formula	theory	remark	result
GaSb/CdS₀.₆₈₇₅Se₀.₁₂₅Te₀.₁₈₇₅ heterojunction, (001) orientation, at the in-plane lattice constant of InAs	ML-HSE06+SOC	this method failed a lab check	VBO (GaSb − CdS₀.₆₈₇₅Se₀.₁₂₅Te₀.₁₈₇₅) 1.39 eV
InₓAl₁₋ₓAs (x = 0.75)/Hg₀.₂₅Mg₀.₇₅S₀.₃₁₂₅Se₀.₆₈₇₅ heterojunction, (110) orientation, at the in-plane lattice constant of InP	ML-HSE06+SOC	this method failed a lab check	VBO (In₀.₇₅Al₀.₂₅As − Hg₀.₂₅Mg₀.₇₅S₀.₃₁₂₅Se₀.₆₈₇₅) 1.34 eV
InₓGa₁₋ₓSb (x = 0.25)/AlAs₁₋ₓSbₓ (x = 0.625) heterojunction, (001) orientation, at the in-plane lattice constant of InP	ML-HSE06+SOC	this method failed a lab check	VBO (In₀.₂₅Ga₀.₇₅Sb − AlAs₀.₃₇₅Sb₀.₆₂₅) 0.88 eV
Hg₀.₂₅Zn₀.₅₆₂₅Cd₀.₁₈₇₅Se₀.₄₃₇₅Te₀.₅₆₂₅/GaSb heterojunction, (001) orientation, at the in-plane lattice constant of Al₀.₅Ga₀.₅As	ML-HSE06+SOC	this method failed a lab check	VBO (Hg₀.₂₅Zn₀.₅₆₂₅Cd₀.₁₈₇₅Se₀.₄₃₇₅Te₀.₅₆₂₅ − GaSb) -0.88 eV
In₀.₈₁₂₅Ga₀.₁₈₇₅As₀.₃₇₅P₀.₆₂₅/CdS heterojunction, (001) orientation, at the in-plane lattice constant of InP	ML-HSE06+SOC	this method failed a lab check	VBO (In₀.₈₁₂₅Ga₀.₁₈₇₅As₀.₃₇₅P₀.₆₂₅ − CdS) 1.10 eV
Si0.1875Ge0.8125/In0.8125Ga0.1875P on GaSb(001)	ML-HSE06+SOC	this method failed a lab check	VBO (Si₀.₁₈₇₅Ge₀.₈₁₂₅ − In₀.₈₁₂₅Ga₀.₁₈₇₅P) 0.81 eV
ZnS₁₋ₓSeₓ (x = 0.8125)/AlₓGa₁₋ₓAs (x = 0.1875) heterojunction, (001) orientation, at the in-plane lattice constant of GaAs	ML-HSE06+SOC	this method failed a lab check	VBO (ZnS₀.₁₈₇₅Se₀.₈₁₂₅ − Al₀.₁₈₇₅Ga₀.₈₁₂₅As) -0.89 eV
In0.9375Ga0.0625Sb/Hg0.125Cd0.25Mg0.625Te on GaAs(001)	ML-HSE06+SOC	this method failed a lab check	VBO (In₀.₉₃₇₅Ga₀.₀₆₂₅Sb − Hg₀.₁₂₅Cd₀.₂₅Mg₀.₆₂₅Te) 1.24 eV
GaAs0.5P0.5/ZnS0.125Se0.8125Te0.0625 on GaAs(001)	ML-HSE06+SOC	this method failed a lab check	VBO (GaAs₀.₅P₀.₅ − ZnS₀.₁₂₅Se₀.₈₁₂₅Te₀.₀₆₂₅) 0.64 eV
GaN/CdₓZn₁₋ₓO (x = 0.125) heterojunction, (101̄0) orientation, at the in-plane lattice constant of GaN	ML-HSE06+SOC	this method failed a lab check	VBO (GaN − Cd₀.₁₂₅Zn₀.₈₇₅O) -0.13 eV
Zn0.1875Cd0.8125Se/Si0.03125Ge0.96875 on GaAs(001)	ML-HSE06+SOC	this method failed a lab check	VBO (Zn₀.₁₈₇₅Cd₀.₈₁₂₅Se − Si₀.₀₃₁₂₅Ge₀.₉₆₈₇₅) -1.18 eV
AlₓGa₁₋ₓAs (x = 0.125)/InₓAl₁₋ₓP (x = 0.875) heterojunction, (001) orientation, at the in-plane lattice constant of GaAs	ML-HSE06+SOC	this method failed a lab check	VBO (Al₀.₁₂₅Ga₀.₈₇₅As − In₀.₈₇₅Al₀.₁₂₅P) 0.33 eV
GaAs₁₋ₓPₓ (x = 0.0625)/GaAs₁₋ₓSbₓ (x = 0.4375) heterojunction, (001) orientation, at the in-plane lattice constant of InP	ML-HSE06+SOC	this method failed a lab check	VBO (GaAs₀.₉₃₇₅P₀.₀₆₂₅ − GaAs₀.₅₆₂₅Sb₀.₄₃₇₅) -0.19 eV
InₓAl₁₋ₓAs (x = 0.3125)/In₀.₅Ga₀.₅As₀.₁₂₅P₀.₈₇₅ heterojunction, (001) orientation, at the in-plane lattice constant of GaAs	ML-HSE06+SOC	this method failed a lab check	VBO (In₀.₃₁₂₅Al₀.₆₈₇₅As − In₀.₅Ga₀.₅As₀.₁₂₅P₀.₈₇₅) 0.15 eV
InAs0.75P0.25/Al0.625Ga0.375As0.4375Sb0.5625 on InAs0.3125P0.6875(110)	ML-HSE06+SOC	this method failed a lab check	VBO (InAs₀.₇₅P₀.₂₅ − Al₀.₆₂₅Ga₀.₃₇₅As₀.₄₃₇₅Sb₀.₅₆₂₅) -0.18 eV
AlP₁₋ₓSbₓ (x = 0.125)/InₓAl₁₋ₓP (x = 0.5) heterojunction, (110) orientation, at the in-plane lattice constant of Ge	ML-HSE06+SOC	this method failed a lab check	VBO (AlP₀.₈₇₅Sb₀.₁₂₅ − In₀.₅Al₀.₅P) 0.24 eV
InₓGa₁₋ₓAs (x = 0.3125)/ZnₓCd₁₋ₓS (x = 0.5625) heterojunction, (001) orientation, at the in-plane lattice constant of Ge	ML-HSE06+SOC	this method failed a lab check	VBO (In₀.₃₁₂₅Ga₀.₆₈₇₅As − Zn₀.₅₆₂₅Cd₀.₄₃₇₅S) 1.54 eV
InₓGa₁₋ₓAs (x = 0.5)/AlAs heterojunction, (001) orientation, at the in-plane lattice constant of InAs₀.₇₅P₀.₂₅	ML-HSE06+SOC	this method failed a lab check	VBO (In₀.₅Ga₀.₅As − AlAs) 0.36 eV
In₀.₁₂₅Ga₀.₈₇₅As₀.₁₂₅Sb₀.₈₇₅/Zn₀.₁₂₅Cd₀.₁₈₇₅Mg₀.₆₈₇₅Se heterojunction, (001) orientation, at the in-plane lattice constant of InAs	ML-HSE06+SOC	this method failed a lab check	VBO (In₀.₁₂₅Ga₀.₈₇₅As₀.₁₂₅Sb₀.₈₇₅ − Zn₀.₁₂₅Cd₀.₁₈₇₅Mg₀.₆₈₇₅Se) 1.96 eV
Ge₁₋ₓSnₓ (x = 0.125)/Si₁₋ₓGeₓ (x = 0.15625) heterojunction, (001) orientation, at the in-plane lattice constant of Si₀.₅₉Ge₀.₄₁	ML-HSE06+SOC	this method failed a lab check	VBO (Ge₀.₈₇₅Sn₀.₁₂₅ − Si₀.₈₄₃₇₅Ge₀.₁₅₆₂₅) 1.02 eV
AlAs₁₋ₓPₓ (x = 0.25)/AlAs₁₋ₓPₓ (x = 0.875) heterojunction, (001) orientation, at the in-plane lattice constant of GaP	ML-HSE06+SOC	this method failed a lab check	VBO (AlAs₀.₇₅P₀.₂₅ − AlAs₀.₁₂₅P₀.₈₇₅) 0.46 eV
GaAs/AlSb heterojunction, (001) orientation, at the in-plane lattice constant of GaSb	ML-HSE06+SOC	this method failed a lab check	VBO (GaAs − AlSb) 0.16 eV
Si/Si₁₋ₓGeₓ (x = 0.78125) heterojunction, (001) orientation, at the in-plane lattice constant of Zn₀.₇₅Cd₀.₂₅Se	ML-HSE06+SOC	this method failed a lab check	VBO (Si − Si₀.₂₁₈₇₅Ge₀.₇₈₁₂₅) -0.42 eV
In₀.₅Ga₀.₅As₀.₉₃₇₅P₀.₀₆₂₅/AlAs₁₋ₓSbₓ (x = 0.125) heterojunction, (001) orientation, at the in-plane lattice constant of In₀.₁₂₅Al₀.₈₇₅As	ML-HSE06+SOC	this method failed a lab check	VBO (In₀.₅Ga₀.₅As₀.₉₃₇₅P₀.₀₆₂₅ − AlAs₀.₈₇₅Sb₀.₁₂₅) 0.42 eV